# Machine-learning estimates for possibly hypothetical materials

ML-r²SCAN run on Na2YSbO(1 1 3) slab (P4/mmm, no. 123) finished: surface energy = 0.82 J/m²
ML-r²SCAN run on Na2CdGe2S6 (Cc), (010) surface finished: surface energy = 0.38 J/m²
ML-r²SCAN run on CaNi2AsN(1 1 2) slab (Cmcm, no. 63) finished: surface energy = 0.93 J/m²
ML-r²SCAN run on DyCu3S3(11-26) slab (R-3, no. 148) finished: surface energy = 0.49 J/m²